## ZrTa2Pd2RuPt9 (space group Pmma)
ML-r²SCAN results
plasma frequency ω_p: 3.19 eV

## Y2Fe3Al (space group P63/mmc)
ML-r2SCAN+rVV10, from the Fermi surface results
mean plasma energy ħω_p: 1.89 eV

## Ta3Ti7NbC7 (space group No. 189)
ML-r²SCAN results
plasma frequency ω_p: 2.90 eV

## Ca2IrGe2 (space group C2/m)
ML-r²SCAN results
plasma frequency ω_p: 2.89 eV

## Ca2Cu2Sn (space group No. 71)
ML-r²SCAN results
plasma frequency ω_p: 3.18 eV

## SrMgPd2Al (space group No. 191)
ML-r²SCAN results
plasma frequency ω_p: 5.61 eV

## Ba16Zn24Os21Rh7 (space group No. 229)
ML-r²SCAN results
plasma frequency ω_p: 1.93 eV

## Ca4NiCu3 (space group No. 25)
ML-r²SCAN results
plasma frequency ω_p: 4.03 eV

## La6Ni4RuP3Sn (space group No. 187)
ML-r²SCAN results
plasma frequency ω_p: 2.30 eV

## ZrVIr2 (space group No. 63)
ML-r²SCAN results
plasma frequency ω_p: 2.81 eV

## Li5Sc14Zn21Sn9 (space group No. 87)
ML-r²SCAN results
plasma frequency ω_p: 2.25 eV

## ScNi2Al2Si (space group Pmmn)
ML-r²SCAN results
plasma frequency ω_p: 4.20 eV

## Sc2Mn8SiSO2 (space group P-62m)
ML-r²SCAN results
plasma frequency ω_p: 1.84 eV

## Mn2Rh (space group I4/mmm)
ML-r²SCAN results
plasma frequency ω_p: 3.23 eV

## Al6Fe15Si2SnB6 (space group P4/mbm)
ML-r²SCAN results
plasma frequency ω_p: 1.86 eV

## TiIr3 (space group No. 63)
ML-r²SCAN results
plasma frequency ω_p: 4.92 eV

## Ti2Nb3Zn23Rh12 (space group No. 82)
ML-r²SCAN results
plasma frequency ω_p: 2.17 eV

## Ti6MnZn6Co3Ni2Pt6 (space group P-1)
ML-r²SCAN results
plasma frequency ω_p: 2.43 eV

## Fe4Pd5 (space group No. 71)
ML-r²SCAN results
plasma frequency ω_p: 5.59 eV

## Ta4CuGe (space group No. 124)
ML-r²SCAN results
plasma frequency ω_p: 3.22 eV

## Mg15In11Cu3Au6 (space group P-4)
ML-r²SCAN results
plasma frequency ω_p: 5.46 eV

## Mg2RhSi2 (space group No. 12)
ML-r²SCAN results
plasma frequency ω_p: 4.35 eV

## CsEuSc2Ni7S12 (space group No. 11)
ML-r²SCAN results
plasma frequency ω_p: 1.15 eV

## CoNi5 (space group No. 12)
ML-r²SCAN results
plasma frequency ω_p: 6.63 eV